Learned estimates of DFT results for real and hypothetical materials (not first-principles results).

BaH2 (011) on top of InGaP2 (100) [zincblende (110)]; ML-r2SCAN+rVV10 (remark: this method failed a lab check); separation work 1.3 J m-2
PtSi (101) on top of TiN (100); ML-r2SCAN+rVV10 (remark: this method failed a lab check); separation work 1.8 J m-2
monoclinic Al2O3 (100) on top of hexagonal Si3N4 (10-10); ML-r2SCAN+rVV10 (remark: this method failed a lab check); separation work 1.7 J m-2
Na (100) on top of LaRh2 (100); ML-r2SCAN+rVV10 (remark: this method failed a lab check); separation work 1.3 J m-2
MgS (100) on top of InGaN2 (010) [wurtzite (10-10)]; ML-r2SCAN+rVV10 (remark: this method failed a lab check); separation work 1.0 J m-2
cubic ZnS (110) on top of Ca2Ge (100); ML-r2SCAN+rVV10 (remark: this method failed a lab check); separation work 1.3 J m-2
I4/mmm SnF4(001) on F-43m ScNiBi(110); ML-r2SCAN+rVV10 (remark: this method failed a lab check); separation work 1.6 J m-2
Ta (110) on top of SrTiO3 (110); ML-r2SCAN+rVV10 (remark: this method failed a lab check); separation work 2.4 J m-2
AlInP2 (100) [zincblende (110)] on top of ThN (100); ML-r2SCAN+rVV10 (remark: this method failed a lab check); separation work 1.7 J m-2
Cu3Au (110) on top of CuGaSe2 (101); ML-r2SCAN+rVV10 (remark: this method failed a lab check); separation work 1.5 J m-2
Y2C (0001) on top of BaAgSb (10-10), coincidence cell 2; ML-r2SCAN+rVV10 (remark: this method failed a lab check); separation work 1.3 J m-2
Cu3TaSe4 (110) on top of HfO2 (010) [Pbca]; ML-r2SCAN+rVV10 (remark: this method failed a lab check); separation work 0.8 J m-2
HoAs (100) on top of TaB (001), coincidence cell 4; ML-r2SCAN+rVV10 (remark: this method failed a lab check); separation work 2.2 J m-2
ZrC (100) on top of HfSiO4 (110); ML-r2SCAN+rVV10 (remark: this method failed a lab check); separation work 0.9 J m-2
Pm-3m Ca3PN(100) on Pbcn Mo2C(111); ML-r2SCAN+rVV10 (remark: this method failed a lab check); separation work 2.8 J m-2
Fm-3m Pt(100) on I-42d CuInS2(110); ML-r2SCAN+rVV10 (remark: this method failed a lab check); separation work 2.3 J m-2
Na (100) on top of TiSi (001), coincidence cell 2; ML-r2SCAN+rVV10 (remark: this method failed a lab check); separation work 1.0 J m-2
Ge (100) on top of YGe3 (010); ML-r2SCAN+rVV10 (remark: this method failed a lab check); separation work 2.3 J m-2
Fd-3m LaPt2(111) on Pm-3m BaNbO3(110); ML-r2SCAN+rVV10 (remark: this method failed a lab check); separation work 2.1 J m-2
I4/mmm In(110) on C2/m In2Ge2O7(010), fit 2; ML-r2SCAN+rVV10 (remark: this method failed a lab check); separation work 1.4 J m-2
Gd3Ga5O12 (110) on top of TiC (100), coincidence cell 2; ML-r2SCAN+rVV10 (remark: this method failed a lab check); separation work 1.7 J m-2
SiC (110) [F-43m] on top of Ni3S2 (10-11); ML-r2SCAN+rVV10 (remark: this method failed a lab check); separation work 1.9 J m-2
R-3m RbTmS2(10-14) on Fm-3m CaO(100), fit 2; ML-r2SCAN+rVV10 (remark: this method failed a lab check); separation work 0.6 J m-2
P63/mmc AlTi4N3(0001) on P-4m2 AlInP2(112) [zincblende (110)]; ML-r2SCAN+rVV10 (remark: this method failed a lab check); separation work 3.1 J m-2